PbRb2I2Br2 in C2/m / ML-r²SCAN shifted to the HSE06 gap+SOC / ideal solar cell efficiency η (thickness L = 0.5 μm, direct absorption) 5.6 %